Estimated by a model fitted to DFT

{"compound": "AgScO2(01-12) deposited on BaCu2S2(100)", "method": "ML-r²SCAN+rVV10", "work of interfacial separation [J/m^2]": 1.07}